Estimates from a network trained on simulations for real and hypothetical materials (not calculations)

Nb2NaBi [P21/m] was studied in ML-r2SCAN, where its absorption cross section per unit volume of a small sphere in water from 400 to 700 nm equals 11.9 μm²/μm³.
RhNi₉Sn₂ [P4/mmm, No. 123] was studied in ML-r2SCAN, where its absorption cross section per unit volume of a small sphere in water from 400 to 700 nm equals 16.5 μm²/μm³.
Within ML-r2SCAN, RhIrHg₂Sn₂Ra [P4̄m2, No. 115] is found to have an absorption cross section per unit volume of a small sphere in water from 400 to 700 nm of 20.1 μm²/μm³.
TiZrTe₂ [P6̄m2, No. 187] was studied in ML-r2SCAN, where its absorption cross section per unit volume of a small sphere in water from 400 to 700 nm equals 15.2 μm²/μm³.
Au₂CaSi₂ [P4/nmm, No. 129] was studied in ML-r2SCAN, where its absorption cross section per unit volume of a small sphere in water from 400 to 700 nm equals 20.9 μm²/μm³.
YSc₅Fe₃Ge₃Pt₃ [Pmm2, No. 25] was studied in ML-r2SCAN, where its absorption cross section per unit volume of a small sphere in water from 400 to 700 nm equals 14.6 μm²/μm³.
Tm₃PSe₂ [C2/m, No. 12] was studied in ML-r2SCAN+rVV10, where its absorption cross section per unit volume of a small sphere in water from 400 to 700 nm equals 20.4 μm²/μm³.
Al₅IrNiLa [Imm2, No. 44] was studied in ML-r2SCAN, where its absorption cross section per unit volume of a small sphere in water from 400 to 700 nm equals 16.3 μm²/μm³.
Within ML-r2SCAN, SnNi₂La [R3̄m, No. 166] is found to have an absorption cross section per unit volume of a small sphere in water from 400 to 700 nm of 21.5 μm²/μm³.
Ga₄RuSr [Cmcm, No. 63] was studied in ML-r2SCAN, where its absorption cross section per unit volume of a small sphere in water from 400 to 700 nm equals 17.8 μm²/μm³.
Ba4NiSb4Pt3 [Pnma] was studied in ML-r2SCAN, where its absorption cross section per unit volume of a small sphere in water from 400 to 700 nm equals 19.0 μm²/μm³.
Cu₂ThBa [P4/mmm, No. 123] was studied in ML-r2SCAN, where its absorption cross section per unit volume of a small sphere in water from 400 to 700 nm equals 22.3 μm²/μm³.
Within ML-r2SCAN, Ga₅ZnU [P4/mmm, No. 123] is found to have an absorption cross section per unit volume of a small sphere in water from 400 to 700 nm of 11.2 μm²/μm³.
Within ML-r2SCAN+rVV10, Cu₂CsSe₃ [Cmcm, No. 63] is found to have an absorption cross section per unit volume of a small sphere in water from 400 to 700 nm of 13.4 μm²/μm³.
Within ML-r2SCAN, CaTiSi₃PtW₂ [Pm, No. 6] is found to have an absorption cross section per unit volume of a small sphere in water from 400 to 700 nm of 11.9 μm²/μm³.
LaY2Te4 [Cmcm] was studied in ML-r2SCAN, where its absorption cross section per unit volume of a small sphere in water from 400 to 700 nm equals 4.72 μm²/μm³.
Within ML-r2SCAN, Au₃Pt₉Ni₉Fe₈Zn₃ [Amm2, No. 38] is found to have an absorption cross section per unit volume of a small sphere in water from 400 to 700 nm of 13.5 μm²/μm³.
Co₉Al₅Y₃SrSi₆ [Imma, No. 74] was studied in ML-r2SCAN, where its absorption cross section per unit volume of a small sphere in water from 400 to 700 nm equals 16.3 μm²/μm³.
Al₄Sc₂Y₃ [C2/m, No. 12] was studied in ML-r2SCAN, where its absorption cross section per unit volume of a small sphere in water from 400 to 700 nm equals 18.9 μm²/μm³.
Within ML-r2SCAN+rVV10, MnSrC [R3̄c, No. 167] is found to have an absorption cross section per unit volume of a small sphere in water from 400 to 700 nm of 25.0 μm²/μm³.
Within ML-r2SCAN, Mn5Cl4 [C2/m] is found to have an absorption cross section per unit volume of a small sphere in water from 400 to 700 nm of 17.3 μm²/μm³.
Within ML-r2SCAN, Cd₅Au₄ [I4/mmm, No. 139] is found to have an absorption cross section per unit volume of a small sphere in water from 400 to 700 nm of 11.1 μm²/μm³.
SrMg2PtSi [I4mm] was studied in ML-r2SCAN, where its absorption cross section per unit volume of a small sphere in water from 400 to 700 nm equals 19.3 μm²/μm³.
Within ML-r2SCAN+rVV10, RhNi₂Te₆ [C2/m, No. 12] is found to have an absorption cross section per unit volume of a small sphere in water from 400 to 700 nm of 17.8 μm²/μm³.
PtIrW [Imm2, No. 44] was studied in ML-r2SCAN, where its absorption cross section per unit volume of a small sphere in water from 400 to 700 nm equals 7.45 μm²/μm³.
Pd₄Ba₂As₃P [P4̄m2, No. 115] was studied in ML-r2SCAN, where its absorption cross section per unit volume of a small sphere in water from 400 to 700 nm equals 29.1 μm²/μm³.
Mg₂Ga₆Au [C2/m, No. 12] was studied in ML-r2SCAN, where its absorption cross section per unit volume of a small sphere in water from 400 to 700 nm equals 7.03 μm²/μm³.
Within ML-r2SCAN, CuPb₃S₂ [I4/mmm, No. 139] is found to have an absorption cross section per unit volume of a small sphere in water from 400 to 700 nm of 10.5 μm²/μm³.
PdIr₅ [Pmm2, No. 25] was studied in ML-r2SCAN, where its absorption cross section per unit volume of a small sphere in water from 400 to 700 nm equals 7.40 μm²/μm³.
Pd₂Cu₅Zn₇Sr₂ [P6mm, No. 183] was studied in ML-r2SCAN, where its absorption cross section per unit volume of a small sphere in water from 400 to 700 nm equals 25.4 μm²/μm³.
Pt₂Ag₂Sr [I4/mmm, No. 139] was studied in ML-r2SCAN, where its absorption cross section per unit volume of a small sphere in water from 400 to 700 nm equals 16.9 μm²/μm³.
Within ML-r2SCAN, La6VSiSb2Se5 [Immm] is found to have an absorption cross section per unit volume of a small sphere in water from 400 to 700 nm of 11.0 μm²/μm³.